Estimates, from a fitted model

ML-estimated band gap [eV]
AlSnPSe: 1.17
In0.1Ga0.9As: 1.26
Eu3Ce4S9 (europium cerium sulfide): 1.61
Rb2SnIBr5: 2.20
Rb2ZnSnSe4 (rubidium zinc tin selenide): 2.23
MgSc2Se3.9S0.1: 2.28
H2SrO2: 6.17
NaBi3(ClO2)2: 3.14
CuGa0.82In0.18S2: 2.21
Mg2GaSbS5 (Pnma): 2.43
Na6ZrTeSe8: 1.60
Cl6Pd4S (Imm2): 1.57
Ba4Mn2Si3O12: 4.40
Sb4Pd0.3Ti2.7Br12: 1.30
Sr3S3NO8: 5.05
Sm2Ti2Ni2MnO11: 1.74